Machine-learning estimates, not calculations

crystal  functional  remark  result
Zr(10-10) (P6₃/mmc)/CaCd₂P₂(10-11) (P-3m1) junction  estimated r2SCAN+rVV10  this method failed a lab check: work of separation  work of separation (WoS) 2.2 J m⁻²
Im-3m Li(111) on P63/mcm Y5Ge3(0001)  estimated r2SCAN+rVV10  -  work of separation (WoS) 1.5 J m⁻²
Co(0001) (P6₃/mmc)/InSb(110) (F-43m) junction  estimated r2SCAN+rVV10  this method failed a lab check: work of separation  work of separation (WoS) 1.8 J m⁻²
TaTe₂(20-1) (C2/m)/Zr₂Se(010) (Pnnm) junction  estimated r2SCAN+rVV10  -  work of separation (WoS) 1.8 J m⁻²
I4/mmm Pa(110) on P63/mcm Hf5Ge3(0001)  estimated r2SCAN+rVV10  -  work of separation (WoS) 3.3 J m⁻²
Fm-3m YH2(110) on P63/mmc Cd(10-10)  estimated r2SCAN+rVV10  -  work of separation (WoS) 1.4 J m⁻²
ZrB₂(0001) (P6/mmm)/MoB(001) (I4₁/amd) junction  estimated r2SCAN+rVV10  -  work of separation (WoS) 5.2 J m⁻²
P6222 TaGe2(10-11) on P6/mmm LaZn5(10-10)  estimated r2SCAN+rVV10  -  work of separation (WoS) 2.7 J m⁻²
Nb₃B₂(100) (P4/mbm)/Cu₆Sn₅(001) (C2/c) junction  estimated r2SCAN+rVV10  -  work of separation (WoS) 3.6 J m⁻²
RbTmS₂(0001) (R-3m)/BaZnOS(110) (Cmcm) junction  estimated r2SCAN+rVV10  -  work of separation (WoS) 0.7 J m⁻²
I-42m Zr3GeO8(001) on Ibam Ba2ZnSb2(010)  estimated r2SCAN+rVV10  -  work of separation (WoS) 0.8 J m⁻²
Ag₂F(01-11) (P-3m1)/TiO₂(110) (P4₂/mnm) junction  estimated r2SCAN+rVV10  this method failed a lab check: work of separation  work of separation (WoS) 1.5 J m⁻²
CoSi₂(110) (Fm-3m)/TmTl(111) (Pm-3m) junction  estimated r2SCAN+rVV10  -  work of separation (WoS) 2.6 J m⁻²
ScNi₂(111) (Fd-3m)/CoPt(001) (P4/mmm) junction  estimated r2SCAN+rVV10  -  work of separation (WoS) 4.4 J m⁻²
TiW(110) (Fd-3m) [bcc (110)]/TlCl(110) (Pm-3m) junction  estimated r2SCAN+rVV10  this method failed a lab check: work of separation  work of separation (WoS) 1.3 J m⁻²
CuAl(001) (C2/m)/Sc₅Si₃(10-10) (P6₃/mcm) junction  estimated r2SCAN+rVV10  -  work of separation (WoS) 3.1 J m⁻²
Nd(0001) (P6₃/mmc)/Nb₄O₅(201) (P4₂/nmc) junction  estimated r2SCAN+rVV10  -  work of separation (WoS) 2.3 J m⁻²
MoB(001) (I4₁/amd)/ZrRu(110) (Pm-3m) junction  estimated r2SCAN+rVV10  -  work of separation (WoS) 4.7 J m⁻²
Ti₂O₃(0001) (R-3c)/Ti(0001) (P6₃/mmc) junction  estimated r2SCAN+rVV10  -  work of separation (WoS) 3.6 J m⁻²
TiIr₃(110) (Pm-3m)/AlSb(110) (F-43m) junction  estimated r2SCAN+rVV10  this method failed a lab check: work of separation  work of separation (WoS) 3.1 J m⁻²
LuRh₂(111) (Fd-3m)/Pt(111) (Fm-3m) junction  estimated r2SCAN+rVV10  -  work of separation (WoS) 4.6 J m⁻²
P6322 Ni3N(0001) on Fm-3m Co2MnSi(111)  estimated r2SCAN+rVV10  -  work of separation (WoS) 4.2 J m⁻²
P6422 TaSi2(0001) on Fm-3m ThN(111)  estimated r2SCAN+rVV10  -  work of separation (WoS) 3.4 J m⁻²
SrSn₂As₂(0001) (R-3m)/LaGa₂(0001) (P6/mmm) junction  estimated r2SCAN+rVV10  -  work of separation (WoS) 1.7 J m⁻²
Co₂MnGa(110) (Fm-3m)/K₃As(10-10) (P6₃/mmc) junction  estimated r2SCAN+rVV10  this method failed a lab check: work of separation  work of separation (WoS) 1 J m⁻²
YZn(100) (Pm-3m)/Pt₂Te₃(0001) (R-3m) junction  estimated r2SCAN+rVV10  -  work of separation (WoS) 2.1 J m⁻²
La(111) on B-terminated VB₂(0001)  estimated r2SCAN+rVV10  this method has passed no lab check, and failed one on pairs that react  interfacial cleavage energy 4.1 J m⁻²
TaSi₂(0001) (P6₄22)/Co₂MnSi(111) (Fm-3m) junction  estimated r2SCAN+rVV10  -  work of separation (WoS) 4.5 J m⁻²
MoB₂(10-14) (R-3m)/Ti₅Al₂C₃(0001) (R-3m) junction  estimated r2SCAN+rVV10  -  work of separation (WoS) 4.8 J m⁻²
Zr₃Te(101) (I-4)/LaRh(010) (Cmcm) junction  estimated r2SCAN+rVV10  -  work of separation (WoS) 1.8 J m⁻²
In(001) (I4/mmm)/NiSb₂(101) (Pnnm) junction  estimated r2SCAN+rVV10  -  work of separation (WoS) 1.2 J m⁻²
PaIr₃(100) (Pm-3m)/PrCd(111) (Pm-3m) junction  estimated r2SCAN+rVV10  -  work of separation (WoS) 4.1 J m⁻²